CdSe(0001) contacted by ZrMo2
functional: ML-r2SCAN
interface energy: -0.01 J m⁻²

Cd2SeTe(001) contacted by HfN
functional: ML-r2SCAN
interface energy: 0.67 J m⁻²

AlAs(110) contacted by MoNi3
functional: ML-r2SCAN
interface energy: 1.01 J m⁻²

Si(001) contacted by TiAl, with interfacial S
functional: ML-r2SCAN
interface energy: 0.25 J m⁻²

H-terminated diamond(111) contacted by YIr2
functional: ML-r2SCAN
interface energy: 0.71 J m⁻²

HfSn on InGaAs2(110)
functional: ML-r2SCAN
interface energy: 0.19 J m⁻²

Zr6FeAl2 on 4H-SiC(000-1)
functional: ML-r2SCAN
interface energy: 1.13 J m⁻²

VPt on Si(111)
functional: ML-r2SCAN
interface energy: 0.00 J m⁻²

GaP(001) contacted by AuGa
functional: ML-r2SCAN
interface energy: 0.85 J m⁻²

ErPt3 on AlGaSb2(001)
functional: ML-r2SCAN
interface energy: 0.05 J m⁻²

Si(111) contacted by VB2, with interfacial Au
functional: ML-r2SCAN
interface energy: 1.46 J m⁻²

Ga2AsP(001) contacted by Pd
functional: ML-r2SCAN
interface energy: -1.48 J m⁻²